Calculated results with some random noise added

4H-silicon carbide, B–Be defect pair (B_C–Be_Si) by approximate hybrid DFT (HSE06) (remark: B_C–Be_Si can rearrange into a lower defect) → association energy (B_C⁻ + Be_Si²⁻ -> (B_C–Be_Si)³⁻, isolated defects minus complex) -1.54 eV
zinc blende gallium arsenide, In–vacancy defect pair (In_Ga–V_Ga) by approximate hybrid DFT (HSE06) (remark: In_Ga–v_Ga can rearrange into a lower defect; v_Ga can rearrange into a lower defect) → association energy (In_Ga⁰ + V_Ga³⁻ -> (In_Ga–V_Ga)³⁻, isolated defects minus complex) 0.36 eV
m-hafnium oxide, Ba–Y defect pair (Ba_Hf–Y_Hf) by approximate hybrid DFT (HSE06) (remark: Ba_Hf–Y_Hf(-1) has rearranged away from the named sites; the host may rearrange around Ba_Hf–Y_Hf(-1); the host may rearrange around Ba_Hf(0)) → association energy (Ba_Hf⁰ + Y_Hf⁻ -> (Ba_Hf–Y_Hf)⁻, isolated defects minus complex) -0.25 eV